Surrogate-model predictions for materials that may not exist

Calculations on a H interstitial in orthorhombic SiTeAs (Pbam) with an ML model of the study of a defect (r²SCAN+rVV10, against HSE06's band edges) (remark: further charges may be stable) yield a defect formation energy E_f (EF at midgap, most favorable chemical potentials) of 1.54 eV. With ML-r²SCAN with HSE06 band edges, we obtain for interstitial Sc in Hf4ScIn3O14 (P21/c) (in the growth that favours it most) (remark: further charges may be stable) a defect formation energy E^f for a mid-gap Fermi level of 1.20 eV.